Predictions of a model fitted to DFT (not simulated directly).

Calculations on the mercury potassium antimonide HgK2Sb2 (space group I4/mmm) with ML-r2SCAN+rVV10 yield a shear modulus of 10.1 GPa.

Calculations on the strontium calcium gallium oxide Sr9Ca3Ga8O4 (space group P-4m2) with ML-r2SCAN+rVV10 yield a shear modulus of 32.9 GPa.

Calculations on ScV(P2O7)2 (space group Cm) with ML-r2SCAN+U yield a shear modulus of 41.1 GPa.

With ML-DFT-r2SCAN, we obtain for Sr6IrAu intermetallic (space group C2/m) a shear modulus of 10.6 GPa.

With ML-DFT-r2SCAN, we obtain for Ti5Ru4Al intermetallic (space group P4/mmm) a shear modulus of 103 GPa.

With ML-r2SCAN+rVV10, we obtain for the indium aluminum arsenide InAl2As3 (space group P3m1) a shear modulus of 38.1 GPa.

With ML-DFT-r2SCAN, we obtain for YMn3V3Ga6Ir18 (space group P4/mmm) a shear modulus of 117 GPa.

With ML-DFT-r2SCAN, we obtain for Sc4Ga12Fe13Pt9 intermetallic (space group Cmme) a shear modulus of 56 GPa.